Estimated by a model fitted to DFT

According to surrogate r2SCAN+rVV10, a P6̄m2 tungsten carbide (101̄0)/P4/nmm BaHfN₂ (001) stack (remark: this method failed a lab check: work of separation) has a work of separation of 1.3 J/m².

According to surrogate r2SCAN+rVV10, R-3m LiPb(10-11) on Pnma Sr2Ge(001) (remark: this method failed a lab check: work of separation) has a work of separation of 0.99 J/m².